Zr-Rh-Al compound Zr6RhAl2 (P-62m, No. 189); ML-r2SCAN; energy of cohesion 5.67 eV/atom
La2Ru3Ni (R-3m); ML-r2SCAN; energy of cohesion 5.46 eV/atom
YCuAgP4 (yttrium copper silver phosphide) (R3m, No. 160); ML-r2SCAN; energy of cohesion 3.97 eV/atom
Cu-Pt-Ga-Sn compound CuPtGaSn (P-6m2, No. 187); ML-r2SCAN; energy of cohesion 4.26 eV/atom
Sr2CuIn3 (Fmmm); ML-r2SCAN; energy of cohesion 2.87 eV/atom
RbSbSe2 (R-3m, No. 166); ML-r2SCAN+rVV10; energy of cohesion 3.03 eV/atom
Pd4Cu2Sb (palladium copper antimonide) (Fd-3m, No. 227); ML-r2SCAN; energy of cohesion 4.08 eV/atom
Mg2NF (P-1); ML-r2SCAN+rVV10; energy of cohesion 4.34 eV/atom
La-Cu-Ga compound La2Cu2Ga (Immm, No. 71); ML-r2SCAN; energy of cohesion 4.02 eV/atom
C19H12INO (P21, No. 4); ML-r2SCAN+rVV10; energy of cohesion 5.37 eV/atom
W-Co compound WCo8 (I4/mmm, No. 139); ML-r2SCAN; energy of cohesion 4.96 eV/atom
ZnAg2P2S6 (C2/c, No. 15); ML-r2SCAN; energy of cohesion 3.30 eV/atom
Rb2KBr3 (rubidium potassium bromide) (P-3m1, No. 164); ML-r2SCAN+rVV10; energy of cohesion 3.14 eV/atom
CuYTe2 (copper yttrium telluride) (P2/m, No. 10); ML-r2SCAN+rVV10; energy of cohesion 4.44 eV/atom
K3La2CeTe6 (potassium lanthanum cerium telluride) (P-1, No. 2); ML-r2SCAN+rVV10; energy of cohesion 4.24 eV/atom
ZrFe8Sb2 (zirconium iron antimonide) (Immm, No. 71); ML-r2SCAN; energy of cohesion 4.36 eV/atom